{"compound": "Li2BiInS4", "space_group": "P2/c", "method": "ML-DD-r2SCANH with spin-orbit coupling", "estimated band gap [eV]": 1.73}
{"compound": "La5AlS9", "space_group": "P-1, No. 2", "method": "ML-HSE06", "estimated band gap [eV]": 2.93}
{"compound": "GaSnTaO6", "space_group": "P-31c, No. 163", "method": "ML-HSE06", "estimated band gap [eV]": 4.34}
{"compound": "Ba2Nd2Bi3", "space_group": "R-3m, No. 166", "method": "ML-HSE06", "remark": "4f levels left out", "estimated band gap [eV]": 0.00}
{"compound": "Pr17Dy6YO36", "space_group": "P1", "method": "ML-HSE06", "remark": "4f levels left out", "estimated band gap [eV]": 5.39}
{"compound": "AuGeTe", "space_group": "P-3m1, No. 164", "method": "ML-HSE06", "estimated band gap [eV]": 0.00}
{"compound": "RhBiO4", "space_group": "Cmcm, No. 63", "method": "ML-HSE06", "estimated band gap [eV]": 0.00}
{"compound": "Cs4Fe3Sb3WCl24", "space_group": "P-1, No. 2", "method": "ML-HSE06", "estimated band gap [eV]": 1.47}
{"compound": "Ru18CuI6Li5O18", "space_group": "P3", "method": "ML-HSE06", "estimated band gap [eV]": 1.13}
{"compound": "SrCrTaO5", "space_group": "C2/c", "method": "ML-HSE06", "estimated band gap [eV]": 3.55}
{"compound": "SnGeTe2", "space_group": "R3", "method": "ML-HSE06 with spin-orbit coupling", "estimated band gap [eV]": 0.46}
{"compound": "Sr2YMgSiS6", "space_group": "C2", "method": "ML-HSE06", "estimated band gap [eV]": 1.97}
{"compound": "SiGeS2", "space_group": "P1, No. 1", "method": "ML-HSE06", "estimated band gap [eV]": 1.27}
{"compound": "Y5VTe4", "space_group": "I4/m, No. 87", "method": "ML-HSE06", "estimated band gap [eV]": 0.00}
{"compound": "NaKZn2Sb2", "space_group": "P3m1, No. 156", "method": "ML-HSE06", "estimated band gap [eV]": 0.85}
{"compound": "CsMg4Sb2As", "space_group": "P4/mmm", "method": "ML-HSE06", "estimated band gap [eV]": 1.39}
{"compound": "Sr7Y6SeF30", "space_group": "R-3, No. 148", "method": "ML-HSE06", "estimated band gap [eV]": 6.32}
{"compound": "CsNaCu2Mg2O5", "space_group": "Cmcm, No. 63", "method": "ML-HSE06", "estimated band gap [eV]": 3.23}
{"compound": "CuIn2Se3S", "space_group": "P1, No. 1", "method": "ML-HSE06", "estimated band gap [eV]": 0.00}
{"compound": "In2WO3", "space_group": "R-3, No. 148", "method": "ML-HSE06", "estimated band gap [eV]": 0.00}
{"compound": "PuTa2O6", "space_group": "P4_2/mnm, No. 136", "method": "ML-HSE06", "estimated band gap [eV]": 0.51}
{"compound": "Ag6AlF12", "space_group": "R-3", "method": "ML-HSE06", "estimated band gap [eV]": 0.00}
{"compound": "Ca2Ru2O7", "space_group": "Ima2", "method": "ML-HSE06", "estimated band gap [eV]": 1.68}
{"compound": "Na2Ga2Te3S", "space_group": "C2, No. 5", "method": "ML-HSE06", "estimated band gap [eV]": 2.59}